Surrogate-model predictions

[surrogate HSE06] diamond cubic Si (Fd-3m), vacancy of Si next to interstitial Na: binding energy (positive if they attract) (v_Si(-2) + Na_i(+1) → v_Si–Na_i(-1)) = 1.32 eV
[ML-HSE06] periclase (magnesia), Na–P defect pair (Na_i–P_Mg): binding energy (positive if they attract) (between neutral defects) = 2.35 eV
[surrogate HSE06] ferroelectric orthorhombic hafnium dioxide, Ta–In defect pair (TaHf–InHf): binding energy (positive if they attract) (Fermi level at the host's own trapped hole's level) = -0.01 eV
[surrogate HSE06] diamond-cubic germanium (No. 227), pair made of a vanadium interstitial and a substitutional Sb dopant: binding energy (positive if they attract) (Sb_Ge(+1) + vanadium_i(+1) → Sb_Ge–vanadium_i(+2)) = -0.12 eV
[ML-predicted HSE06] monoclinic gallia, Y–Li defect pair (YGa–LiGa): binding energy (positive if they attract) (Li_Ga(+1) + Y_Ga(0) → Li_Ga–Y_Ga(+1)) = 0.52 eV
[ML-estimated HSE06] wurtzite aluminium nitride (No. 186), Se–S defect pair (SeN–SN): binding energy (positive if they attract) (S_N(0) + Se_N(+1) → S_N–Se_N(+1)) = 0.04 eV
[surrogate HSE06] θ-aluminium oxide (No. 12), Zr–F defect pair (ZrAl–FO): binding energy (positive if they attract) (between neutral defects) = 1.72 eV
[ML-HSE06] BN (F-43m), O on N's site next to Se on N's site: binding energy (positive if they attract) (Fermi level at the conduction band's bottom) = 1.65 eV
[estimated HSE06] 4H-SiC (P63mc), N on Si's site next to interstitial Cu: binding energy (positive if they attract) (N_Si(0) + Cu_i(+1) → N_Si–Cu_i(+1)) = 1.19 eV